These calculated values have been blurred a little, so none is exact.

In the case of La on Hf's site next to N on O's site in HfO2 (Pca21) (remark: La_Hf–N_O(+4) has rearranged away from the named sites; La_Hf–N_O(+4) may not be converged; the host may rearrange around N_O(+5); N_O(+5) may not be converged), the binding energy (positive means attraction) for (La_{Hf}–N_{O}) (q = +4) from La_{Hf} (q = -1) + N_{O} (q = +5) from approximate HSE06 is about 1.38 eV.
The three-dimensional migration energy that approximate HSE06 assigns to interstitial Cl diffusion in tetragonal strontium titanium trioxide (1- charge state) is about 2.11 eV.
With the approximate HSE06 functional, the binding energy (positive means attraction) for neutral defects for the (La_{Zr}–F_{O}) defect complex in monoclinic zirconium(IV) oxide (P2_1/c, #14) works out to about 4.81 eV.
Checked the approximate r²SCAN migration barrier along [0 0 1] for C migration by the vacancy mechanism in SnO2 (P42/mnm, rutile, on O's site, paired with a vacancy of O, charge 0, unpaired electrons: 2) (remark: At the lowest form or the saddle a carrier is only weakly bound, and spreads over much of the supercell) and got about 2.23 eV.
Approximate r²SCAN+rVV10 predicts the reversible work per unit area to separate the interface into two free surfaces for Ni(111) on C(110) (diamond structure) (remark: this method failed its lab check) to be 4.97 J m-2.
When C for Si in the film (site 5, with 6 Ti and 2 Si as neighbours) at a contact of amorphous Ti0.50Si0.50 on Si, sample 7 is treated with approximate r²SCAN (VASP, relaxed), the segregation energy relative to the bulk is about -0.1 eV.
If you need the Schottky barrier Φ_p for ScNiGa2 on SiGe(001) (remark: this method failed its lab check), approximate r²SCAN with HSE06 band edges gives about 0.38 eV.
In the approximate HSE06 description of interstitial P diffusion in bulk 2H-tungsten(IV) sulfide (1- charge state), the barrier to migration along the (0 0 1) plane is about 2.49 eV.
In this work, the metastable trap level E_t − E_v (2−/3−) for P on Si's site in ZrSiO4 (I41/amd) (remark: some electrons of P_Si(-3) may be the host's own) at the approximate r²SCAN level is 5.30 eV.
The approximate HSE06 number for the E(solute at interface) − E(solute in bulk GaAs) of an interstitial hydrogen atom at the interface of Al0.5Ga0.5As grown on (001)-oriented GaAs (1.56·10¹⁴ at./cm²) is about -0.06 eV.
Density functional theory with approximate HSE06 + SOC puts the VBM of GaAs0.125Sb0.875 relative to Al0.1875Ga0.8125As0.125Sb0.875 for GaAsSb (Sb content 87.5%)/Al0.1875Ga0.8125As0.125Sb0.875 (substrate: InAs0.8125P0.1875(001)) at 0.08 eV.
The approximate r²SCAN functional places the upper limit on E_mig for 3D diffusion for Fe migration by the interstitial mechanism in YF3 (Pnma, orthorhombic, charge +3, unpaired electrons: 5) at about 2.25 eV.
Applied to the W Σ7(123) GB with interstitial H at site 2, approximate HSE06 (VASP, on a learned potential's structure, mesh ang: 19) gives the GB segregation energy E_seg per defect as -1.50 eV.
For the VBM of In0.5Ga0.5P relative to GaAs for the interface of In0.5Ga0.5P on GaAs(001), the approximate HSE06 value is -0.30 eV.
[approximate HSE06] The E(solute at interface) − E(solute in bulk Si0.75Ge0.25) for Sn in place of Ge or Si at the interface of Si on Si0.75Ge0.25(001) (1.66×10¹⁴ per cm²) (remark: the alloy is an ordered stand-in) is 0.06 eV.
What does approximate r²SCAN (VASP, relaxed) give for the n-SBH change of B substituting for Ge in plane 2 (site 5, 3 Ge and 1 Si neighbors) at the a-Ti0.50(Si,Ge)0.50/Si0.5Ge0.5 interface, wide sample 9? about 0.23 eV.
Modelling the Pm-3m TaIr3 (111)/Fd-3m PrPt2 (111) interface with approximate r²SCAN+rVV10, one finds that the work per unit area to separate the interface into two free surfaces is 3.86 J m-2.
